| crystal | symmetry | method | high-frequency edge of the phonon DOS [cm-1] |
|---|---|---|---|
| AlPmCu2Se4 | I-4 | ML-r²SCAN | 368 |
| Ca3Cs4I10 | I4/mmm | ML-r²SCAN+rVV10 | 220 |
| BiAu8O4(AsO4)7 | C2 | ML-r²SCAN | 935 |
| Cs2TeSe3 | P21/c | ML-r²SCAN+rVV10 | 252 |
| YRa2Se3 | C2/m | ML-r²SCAN+rVV10 | 182 |
| V5Si3W2N | Imma | ML-r²SCAN | 630 |
| SbMg2ScO6 | R3 | ML-r²SCAN+U | 749 |
| Zr2Gd2O7 | C2/m | ML-r²SCAN | 866 |
| Zr2SrO5 | P21/c | ML-r²SCAN | 776 |
| NiC4N6 | P42/mnm | ML-r²SCAN | 2481 |
| TiNiSc | Pnma | ML-r²SCAN | 299 |
| C4H8LaNaO4 | C2/c | ML-r²SCAN+rVV10 | 3341 |
| ZnHgBe2Se4 | I-42m | ML-r²SCAN+rVV10 | 519 |
| MnSr2N3 | Cmce | ML-r²SCAN | 874 |
| Zn15N20F6 | Fm-3m | ML-r²SCAN+U | 1270 |
| Au3GdO6 | P63/mmc | ML-r²SCAN | 729 |
| AuScBaSb | F-43m | ML-r²SCAN+rVV10 | 175 |
| BeS | P42/mnm | ML-r²SCAN | 705 |
| CoRbKO2 | C2/m | ML-r²SCAN+U | 682 |
| LaMgAsTe | R3m | ML-r²SCAN+rVV10 | 275 |
| Bi3Gd | P63/mmc | ML-r²SCAN | 134 |
| HfAg2F6 | R-3 | ML-r²SCAN+rVV10 | 585 |
| ThMn6Ge6 | P6/mmm | ML-r²SCAN | 320 |
| TlAg2AsS4 | I-4 | ML-r²SCAN | 379 |